Estimated by a model fitted to DFT

compound & system & theory & remark & result \\
\hline
bixbyite indium oxide & defect pair of Cu replacing In and interstitial O & ML-predicted HSE06 & shallow levels aren't counted & (0/-1) CTL below the CBM 0.79 eV \\
4H-silicon carbide & defect pair of N replacing C and S replacing Si & surrogate HSE06 & shallow levels aren't counted & (+3/+2) CTL above the VBM 0.36 eV \\